Surrogate-model predictions

| crystal | functional | remark | work of separation [J/m²] |
|---|---|---|---|
| P4/mmm NbIr(100) on Fm-3m Cu(100) | ML-r2SCAN+rVV10 | - | 3.86 |
| P42/mnm MgH2(110) on P4/mmm K2PtCl4(100) | ML-r2SCAN+rVV10 | - | 0.13 |
| Pt3Sn (111) on top of Re-ended rhenium diboride-type ReB2 (0001) | ML-r2SCAN+rVV10 | this method has passed no lab check, and failed one on pairs that react | 4.41 |
| P63/mmc Ru(0001) on Pm-3m ZrIr3(100) | ML-r2SCAN+rVV10 | - | 5.39 |
| Pnma Sr3GeO(100) on R-3c GaF3(10-14) | ML-r2SCAN+rVV10 | - | 1.83 |
| Pm-3m LaPd3(111) on R32 Ni3Se2(10-11) | ML-r2SCAN+rVV10 | - | 1.64 |
| orthorhombic LaScO3 (100)/rhombohedral RbHoO2 (10-11) | ML-r2SCAN+rVV10 | - | 1.12 |
| P21/c MoO2(010) on P-3m1 Ba5Nb4O15(0001) | ML-r2SCAN+rVV10 | this method failed a lab check: work of separation | 0.65 |
| monoclinic TiO (001)/hexagonal Pt2Si3 (0001) | ML-r2SCAN+rVV10 | - | 2.39 |
| cubic YIr2 (110)/monoclinic Bi2O3 (10-1) | ML-r2SCAN+rVV10 | this method failed a lab check: work of separation | 1.7 |
| tetragonal NbAs (101)/orthorhombic InI (001) | ML-r2SCAN+rVV10 | this method failed a lab check: work of separation | 1.03 |
| P63/mmc Pt2B(10-10) on Fm-3m Ca(111) | ML-r2SCAN+rVV10 | - | 3.22 |
| cubic Ir (100)/orthorhombic LaYO3 (100) | ML-r2SCAN+rVV10 | this method failed a lab check: work of separation | 2.02 |
| Cmce Ba5Sb4(100) on P42/mnm MgSb2O6(100) | ML-r2SCAN+rVV10 | - | 1.57 |
| Pm-3m SrHg(111) on P-3m1 Ta2C(01-11) | ML-r2SCAN+rVV10 | - | 1.86 |
| I4/m Hf5Te4(100) on P6/mmm LaCu2(10-10) | ML-r2SCAN+rVV10 | - | 1.23 |
| face-centered cubic Pt (100)/NaCl-type TmN (100) | ML-r2SCAN+rVV10 | this method failed a lab check: work of separation | 2.86 |
| rutile-type RuO2 (101)/SnSe (100) [Pnma] | ML-r2SCAN+rVV10 | this method failed a lab check: work of separation | 0.9 |
| tetragonal ZnCN2 (110)/orthorhombic RuAs2 (001) | ML-r2SCAN+rVV10 | - | 0.9 |
| P4/mmm CoPt(001) on P4/mmm MnIr(101) | ML-r2SCAN+rVV10 | - | 4.62 |
| Pm-3m VIr3(100) on I4/mmm Bi2O2Se(101) | ML-r2SCAN+rVV10 | this method failed a lab check: work of separation | 2.63 |
| body-centered cubic W (110)/spinel MgSc2S4 (110) | ML-r2SCAN+rVV10 | this method failed a lab check: work of separation | 1.67 |
| cubic TiIr3 (100)/tetragonal SrHBr (001) | ML-r2SCAN+rVV10 | this method failed a lab check: work of separation | 0.53 |
| Ga (010) on top of rock salt-type MgO (110) | ML-r2SCAN+rVV10 | this method failed a lab check: a work of adhesion's change between two substrates | 1.25 |